ML estimates for known or invented materials

ML-r²SCAN+rVV10 with HSE06 band edges gives the In(001)/CsAuCl3(001) contact (remark: this method failed a lab check) an electron barrier of 0.04 eV.
ML-r2SCAN predicts that zirconium nitride (ZrN2) in No. 140 has a phonon-limited resistivity at 300 K of 29.0 μΩ cm.